compound  space group  theory  wavelength (dip in reflectance) [nm]
tetragonal SrIrAl<sub>5</sub> intermetallic  P4/mmm  ML-DFT (r2SCAN)  444
tetragonal strontium cobalt silver antimonide (SrCoAgSb<sub>2</sub>)  P4/nmm  ML-DFT (r2SCAN)  549
Al2Ir2Co2InGa  P-6m2  ML-DFT (r2SCAN)  438
tetragonal La<sub>3</sub>PtFe<sub>2</sub> intermetallic  I4/mmm  ML-DFT (r2SCAN)  513
cubic titanium arsenide (Ti<sub>4</sub>As<sub>3</sub>)  I-43d  ML-DFT (r2SCAN)  447
orthorhombic ordered BaMg<sub>2.5</sub>Zn<sub>2.5</sub>  Pmmm  ML-DFT (r2SCAN)  540
rhombohedral strontium chromium dysprosium sulfide (SrCr<sub>4</sub>Dy<sub>3</sub>S<sub>8</sub>)  R-3m  ML-r²SCAN+rVV10  502
Mg2ZrGe  P21/m  ML-DFT (r2SCAN)  495
monoclinic Nb<sub>2</sub>As<sub>2</sub>S  P2<sub>1</sub>/m  ML-DFT (r2SCAN)  562
tetragonal Hf<sub>2</sub>YGeN  P4/mmm  ML-DFT (r2SCAN)  541
hexagonal Zr<sub>4</sub>C<sub>2</sub>SbAs  P-6m2  ML-DFT (r2SCAN)  422
orthorhombic FeCu<sub>3</sub>As<sub>4</sub>Pd<sub>3</sub>  Immm  ML-DFT (r2SCAN)  470
cubic TaRuIrZn intermetallic  F-43m  ML-DFT (r2SCAN)  475
tetragonal RbSc<sub>2</sub>Mg intermetallic  P4mm  ML-DFT (r2SCAN)  496
Y2AuB2  Cmmm  ML-DFT (r2SCAN)  491
tetragonal Ir<sub>3</sub>FeAl<sub>3</sub>Sc<sub>4</sub>Mg<sub>2</sub>  P4mm  ML-DFT (r2SCAN)  461